Surrogate-model predictions

* A15 Nb3Au(111) on rhombohedral RbLaSe2(0001): surrogate r2SCAN+rVV10 (remark: this method failed a lab check: work of separation) work of separation 0.34 J/m²